# Predictions of a model fitted to DFT (not simulated directly)

CuBr2 (space group C2/m), at 300 K by ML-r2SCAN+rVV10 → phonon frequency at which cumulative κ_lat reaches 90% of the total 101 1/cm
Sn3O4 (space group P42/mbc), at 300 K by ML-r2SCAN meta-GGA → phonon frequency at which cumulative κ_lat reaches 90% of the total 134 1/cm
Y3MnAlS7 (space group P6_3, no. 173), at 300 K by ML-r2SCAN meta-GGA → phonon frequency at which cumulative κ_lat reaches 90% of the total 104 1/cm
Sm(OH)2Cl (space group Pnma, no. 62), at 300 K by ML-r2SCAN meta-GGA → phonon frequency at which cumulative κ_lat reaches 90% of the total 146 1/cm
La2InAlO6 (space group P2_1/c, no. 14), at 300 K by ML-r2SCAN meta-GGA → phonon frequency at which cumulative κ_lat reaches 90% of the total 222 1/cm
AgTaSeO6 (space group P-31c, no. 163), at 300 K by ML-r2SCAN meta-GGA → phonon frequency at which cumulative κ_lat reaches 90% of the total 254 1/cm
YCrTeO6 (space group Cmc21), at 300 K by ML-r2SCAN+U → phonon frequency at which cumulative κ_lat reaches 90% of the total 197 1/cm
PbTi2O6 (space group C2/m), at 300 K by ML-r2SCAN meta-GGA → phonon frequency at which cumulative κ_lat reaches 90% of the total 316 1/cm
RbLaSiSe4 (space group Cmcm, no. 63), at 300 K by ML-r2SCAN+rVV10 → phonon frequency at which cumulative κ_lat reaches 90% of the total 123 1/cm
EuYTeO6 (space group P-31c, no. 163), at 300 K by ML-r2SCAN meta-GGA → phonon frequency at which cumulative κ_lat reaches 90% of the total 158 1/cm
RaGdF5 (space group C2/c), at 300 K by ML-r2SCAN meta-GGA → phonon frequency at which cumulative κ_lat reaches 90% of the total 186 1/cm
ZnMnMoO6 (space group P-31c, no. 163), at 300 K by ML-r2SCAN+U → phonon frequency at which cumulative κ_lat reaches 90% of the total 262 1/cm
Po4S8N6O15 (space group I4cm), at 300 K by ML-r2SCAN meta-GGA → phonon frequency at which cumulative κ_lat reaches 90% of the total 134 1/cm
Hf(PO4)F (space group C2/c, no. 15), at 300 K by ML-r2SCAN meta-GGA → phonon frequency at which cumulative κ_lat reaches 90% of the total 187 1/cm
DyNbAl6O13 (space group I4_1/amd, no. 141), at 300 K by ML-r2SCAN meta-GGA → phonon frequency at which cumulative κ_lat reaches 90% of the total 411 1/cm
BeSnAs2 (space group R3m, no. 160), at 300 K by ML-r2SCAN+rVV10 → phonon frequency at which cumulative κ_lat reaches 90% of the total 113 1/cm
Ba8Te4O3S (space group R-3m, no. 166), at 300 K by ML-r2SCAN+rVV10 → phonon frequency at which cumulative κ_lat reaches 90% of the total 108 1/cm
germanium carbide (GeC) (space group R3m, no. 160), at 300 K by ML-r2SCAN meta-GGA → phonon frequency at which cumulative κ_lat reaches 90% of the total 225 1/cm
LaCuTeO6 (space group P-31c), at 300 K by ML-r2SCAN meta-GGA → phonon frequency at which cumulative κ_lat reaches 90% of the total 195 1/cm
AsPO4 (space group Cmcm, no. 63), at 300 K by ML-r2SCAN+U → phonon frequency at which cumulative κ_lat reaches 90% of the total 288 1/cm
Rb2Be3S4 (space group Ibam, no. 72), at 300 K by ML-r2SCAN meta-GGA → phonon frequency at which cumulative κ_lat reaches 90% of the total 313 1/cm
CuGeAl4Yb8 (space group R3m, no. 160), at 300 K by ML-r2SCAN meta-GGA → phonon frequency at which cumulative κ_lat reaches 90% of the total 67.2 1/cm
La2MgCdIn2Pt2O12 (space group P2_1/c, no. 14), at 300 K by ML-r2SCAN meta-GGA → phonon frequency at which cumulative κ_lat reaches 90% of the total 145 1/cm
Cs6In2Sn2SeS9 (space group Imma, no. 74), at 300 K by ML-r2SCAN+rVV10 → phonon frequency at which cumulative κ_lat reaches 90% of the total 83 1/cm